Learned estimates of DFT results for real and hypothetical materials (not simulated directly).

Crystal & Symmetry & Functional & Poisson ratio \\
\hline
tetragonal HfAg$_{4}$Zn$_{5}$ & P4/mmm & ML-r²SCAN & 0.353 \\
hexagonal BaHfZr$_{2}$Sb$_{2}$ & P6$_{3}$/mmc & ML-r²SCAN+rVV10 & 0.279 \\
orthorhombic Hf$_{3}$Ir$_{2}$CoMgAl$_{2}$ & Amm2 & ML-r²SCAN & 0.338 \\
tetragonal Ti$_{2}$Ag$_{3}$Ga & P4/mmm & ML-r²SCAN & 0.339 \\
tetragonal Mo$_{2}$IrGeCu$_{2}$In$_{2}$ & P$\bar{4}$m2 & ML-r²SCAN & 0.371 \\
orthorhombic V$_{3}$MnN & Cmcm & ML-r²SCAN & 0.216 \\
monoclinic Bi$_{2}$NiTcO$_{6}$ & C2/m & ML-r²SCAN+U & 0.336 \\
triclinic Sr$_{7}$MgGa$_{2}$C$_{2}$N$_{2}$Cl$_{8}$ & P$\bar{1}$ & ML-r²SCAN & 0.280 \\